| crystal | space group | functional | remark | result |
|---|---|---|---|---|
| amorphous In₂O₃-Ga₂O₃-SnO₂-ZnO (21.1 mol% SnO₂, 17.1 mol% Ga₂O₃ and 16.3 mol% ZnO, balance In₂O₃) | - | ML-DFT (r2SCAN) | a learned potential made the glass | static dielectric constant 15.0 |
| Y₂TmScO₆ | C222₁ | ML-DFT (r2SCAN) | - | formation energy -3.85 eV/atom |
| film of HfSi₂ on Ge (100) | - | ML-DFT (r2SCAN) | - | interface energy 0.68 J/m² |
| LaVIrP2 | I-4m2 | ML-DFT (r2SCAN) | - | shear modulus 54 GPa |